Approximate values: calculated results with some random noise added.

Result for Zn_Al or Zn_Ga at the Al<sub>0.5</sub>Ga<sub>0.5</sub>As/GaAs(001) interface (incorporated dose: 0.78x10^14 at/cm2), approximate DFT (r2SCAN) level, energy of segregation to the interface from within GaAs: about 0.01 eV.
Estimated conduction band offset ΔE<sub>c</sub> (positive if lower in β-Al<sub>1.25</sub>Ga<sub>0.75</sub>O<sub>3</sub>) for β-Al1.25Ga0.75O3/β-Al0.75Ga1.25O3 on β-Al0.75Ga1.25O3(−201) (approximate dielectric-dependent hybrid + SOC): about -0.4 eV.
Entry for a HoHg(110) contact on RbLaS₂(101̄4) (remark: this method failed a lab check: a barrier's change between two metals on one substrate; 4f levels left out): approximate r2SCAN+rVV10 with HSE06 band edges Schottky barrier to the conduction band = 0.09 eV.
At the approximate HSE06 + SOC level, the conduction band offset ΔE<sub>c</sub> (positive if lower in GaAs) for the gallium arsenide/In<sub>0.4375</sub>Al<sub>0.5625</sub>P interface, coherently strained to (110)-oriented GaAs is about 0.20 eV.
Density functional theory with approximate DFT (r2SCAN) puts the ΔG<sub>seg</sub> (bulk → GB) for Al with Pb in solid solution (800 K) at -0.8 eV.
System: a film of gold(001) on titanium dioxide (101) (rutile structure) (remark: this method failed a lab check: a work of adhesion's change between two substrates); functional: approximate r2SCAN+rVV10; work of interfacial separation per unit area: about 0.6 J/m2.
As for the Cd<sub>0.125</sub>Mg<sub>0.875</sub>S/Hg<sub>0.25</sub>Mg<sub>0.75</sub>S interface, coherently strained to (001)-oriented GaAs, the conduction band offset ΔE<sub>c</sub> (positive if lower in Cd<sub>0.125</sub>Mg<sub>0.875</sub>S) with approximate HSE06 + SOC comes out at about -0.82 eV.
The approximate DFT (r2SCAN) data give the ΔG<sub>seg</sub> (bulk → GB) for Pt with Si in solid solution (450 K) as -1.00 eV.
As for Sb_i in the a-Zr<sub>0.50</sub>Si<sub>0.50</sub> layer of a contact to Si (site 2, coordination 4 Zr + 5 Si, sample 2), the E<sub>seg</sub> relative to the bulk with approximate r2SCAN (VASP, relaxed) comes out at -1.5 eV.
For the Re<sub>Mo</sub>–Cl<sub>S</sub> center in molybdenite (molybdenum(IV) sulfide) (P6<sub>3</sub>/mmc, #194) (remark: the donor level of Re_Mo is probably too deep), approximate DFT (r2SCAN) gives the complex binding energy ((Cl<sub>S</sub>-Re<sub>Mo</sub>)<sup>×</sup> formed from Cl<sub>S</sub><sup>×</sup> + Re<sub>Mo</sub><sup>×</sup>, isolated defects minus complex) as 0.9 eV.
According to approximate DFT (r2SCAN), the energy of segregation to the interface from within In<sub>0.5</sub>Ga<sub>0.5</sub>As for Mg_Ga or Mg_In at the In<sub>0.5</sub>Ga<sub>0.5</sub>As/InP(001) interface (incorporated dose: 1.43x10^14 at/cm2) equals about 0.1 eV.
The approximate hybrid DFT (HSE06) value of the complex binding energy ((V<sub>Si</sub>-O<sub>i</sub>)<sup>×</sup> formed from V<sub>Si</sub><sup>×</sup> + O<sub>i</sub><sup>×</sup>, isolated defects minus complex) for a vacancy of Si next to interstitial O in 4H-SiC (P63mc) (remark: v_Si–O_i(0) can rearrange into a lower defect; v_Si–O_i can rearrange into a lower defect; v_Si can rearrange into a lower defect) is 3.0 eV.
The value we adopt for the approximate PBE0 charge-state transition level (5+/4+) referenced to the VBM of the Ti<sub>Hf</sub>–N<sub>O</sub> center in hafnium(IV) silicate (I4<sub>1</sub>/amd, #141) (remark: N_O–Ti_Hf(+5) may not be converged; N_O–Ti_Hf(+4) may not be converged; the host may rearrange around N_O–Ti_Hf(+4); the host may rearrange around N_O–Ti_Hf(+5)) is 0.12 eV.
For the hafnium diselenide/platinum disulfide vdW heterojunction, the approximate r2SCAN+rVV10 with HSE06 band edges conduction band offset ΔE<sub>c</sub> (positive if lower in PtS<sub>2</sub>) is about -0.5 eV.
Approximate r2SCAN+rVV10 with HSE06 band edges conduction band offset ΔE<sub>c</sub> (positive if lower in BAs) for the Te<sub>3</sub>SeO<sub>8</sub>(001) [P-1]/boron arsenide (110) [F-43m] interface: about -0.86 eV.
Entry for the tin diselenide/indium monoselenide vdW heterojunction: approximate r2SCAN+rVV10 with HSE06 band edges conduction band offset ΔE<sub>c</sub> (positive if lower in InSe) = -0.43 eV.
Method: approximate dielectric-dependent hybrid + SOC; property: conduction band offset ΔE<sub>c</sub> (positive if lower in La<sub>0.5</sub>Y<sub>0.5</sub>Al<sub>0.75</sub>Sc<sub>0.25</sub>O<sub>3</sub>); structure: La0.5Y0.5Al0.75Sc0.25O3/PbTiO3 on SrTiO3(001) (remark: this method failed a lab check: barrier for electrons); value: about -3.14 eV.
Approximate hybrid DFT (HSE06) charge-state transition level (+/0) under the CBM for the S<sub>C</sub>–C<sub>Si</sub> center in 4H-carborundum (remark: C_Si–S_C can rearrange into a lower defect): 0.64 eV.
